Surrogate-model predictions

Calculations on a CaS (100) [Fm-3m]/BaCl2 (001) [Pnma] junction with ML-predicted r2SCAN+rVV10 yield a work of separation of 0.49 J m-2. Calculations on I4/mmm TiAl3(112) on Pnma NiGe(011) with ML-predicted r2SCAN+rVV10 yield a work of separation of 2.22 J m-2. Calculations on I4/mcm CuAl2(110) on P-421m AgYTe2(101) with ML-predicted r2SCAN+rVV10 (remark: this method failed a lab check: work of separation) yield a work of separation of 1.04 J m-2. With ML-predicted r2SCAN+rVV10, we obtain for I4/mcm BaTe2(112) on I4/mmm Ca4Sb2O(001) a work of separation of 0.47 J m-2. Calculations on P3221 SiO2(01-11) on R3m GeTe(11-20) with ML-predicted r2SCAN+rVV10 yield a work of separation of 0.39 J m-2. Calculations on a ZrSe3 (101) [P21/m]/CaNb2O4 (100) [Pbcm] junction with ML-predicted r2SCAN+rVV10 yield a work of separation of 1.43 J m-2. With ML-predicted r2SCAN+rVV10, we obtain for R-3m PdCoO2(0001) on Immm CsS(010) (remark: this method failed a lab check: work of separation) a work of separation of 1.48 J m-2. Calculations on a Cd (10-10) [P63/mmc]/CaCd2As2 (0001) [P-3m1] junction with ML-predicted r2SCAN+rVV10 (remark: this method failed a lab check: work of separation) yield a work of separation of 0.83 J m-2. With ML-predicted r2SCAN+rVV10, we obtain for an YGa2 (0001) [P6/mmm]/BaWO4 (101) [I41/a] junction (remark: this method failed a lab check: work of separation) a work of separation of 0.98 J m-2. Calculations on Tl(0001) on Mo-ended Mo2B(001) (CuAl2 structure) with ML-predicted r2SCAN+rVV10 (remark: this method has passed no lab check, and failed one on pairs that react) yield a work of separation of 2.08 J m-2. Calculations on F-43m BN(110) on I41/a BaWO4(101) with ML-predicted r2SCAN+rVV10 yield a work of separation of 0.63 J m-2. With ML-predicted r2SCAN+rVV10, we obtain for an AgBr (100) [Fm-3m]/SrAs (10-10) [P-62m] junction a work of separation of 1.31 J m-2. Calculations on Fm-3m Li2Se(111) on Fm-3m PbSe(100) with ML-predicted r2SCAN+rVV10 yield a work of separation of 0.35 J m-2. With ML-predicted r2SCAN+rVV10, we obtain for a Li (110) [Im-3m]/YZn (100) [Pm-3m] junction a work of separation of 1.7 J m-2. Calculations on a ZnO (11-20) [P63mc]/CuCl (110) [F-43m] junction with ML-predicted r2SCAN+rVV10 yield a work of separation of 0.59 J m-2. Calculations on a TmIn3 (110) [Pm-3m]/YSi2 (10-11) [P6/mmm] junction with ML-predicted r2SCAN+rVV10 yield a work of separation of 1.59 J m-2. With ML-predicted r2SCAN+rVV10, we obtain for a VP (10-10) [P63/mmc]/Cu2ZnGeTe4 (001) [I-4] junction (remark: this method failed a lab check: work of separation) a work of separation of 1.13 J m-2. Calculations on a Th (100) [Fm-3m]/Nb3Pt (100) [Pm-3n] junction with ML-predicted r2SCAN+rVV10 yield a work of separation of 3.35 J m-2. Calculations on a Ni3Se2 (10-11) [R32]/GeTe (11-20) [R3m] junction with ML-predicted r2SCAN+rVV10 (remark: this method failed a lab check: work of separation) yield a work of separation of 0.97 J m-2. Calculations on LiYF4 (101) (scheelite structure) covered by In (101) with ML-predicted r2SCAN+rVV10 (remark: this method failed a lab check: a work of adhesion's change between two substrates) yield a work of separation of 0.29 J m-2. Calculations on a Ta5Ge3 (110) [I4/mcm]/GaF3 (01-12) [R-3c] junction with ML-predicted r2SCAN+rVV10 (remark: this method failed a lab check: work of separation) yield a work of separation of 1.72 J m-2. Calculations on a TiSe (10-10) [P63/mmc]/Rh (111) [Fm-3m] junction with ML-predicted r2SCAN+rVV10 yield a work of separation of 3.06 J m-2. Calculations on Fd-3m LuRh2(110) on I41md NbP(103) with ML-predicted r2SCAN+rVV10 yield a work of separation of 3.83 J m-2. Calculations on a RbTmS2 (10-11) [R-3m]/CaI2 (0001) [P-3m1] junction with ML-predicted r2SCAN+rVV10 yield a work of separation of 0.18 J m-2.